Estimates, from a fitted model

Table. ML-estimated heat of formation [eV/at.].
ScAsS4 | -0.89
LiTlS | -0.84
TiF5 | -3.18
TbH3 | -0.63
K2IrO3 | -1.37
Cs2Cd2PtBr8 | -1.22
MnRh3 (Pm-3m, no. 221) | -0.20
LaMn2CoSb4O15 | -1.99
SmCdAl4 | -0.34
YN6 | -0.04
In2Ge5H6S11 (P2_1/c, no. 14) | -0.33
NbSe0.94S1.06 | -1.10
Pr2CrO6 | -2.95
Mg2Mn | 0.03
Cu0.92Co2.07S3.6Se0.4 | -0.49
Na3Au2 (P4_2/mnm, no. 136) | -0.27
Zn4Sm5 | -0.36
Zr0.5Hf0.5N0.56 | -1.52
IF3 | -1.33
F6K1.92Rb0.08Ni | -2.32
Sr2Li2MgSiN4 | -1.07
InIr2 | -0.06
BaPb5Se6 | -0.77
Sm3Zn2O5Cl3 | -2.95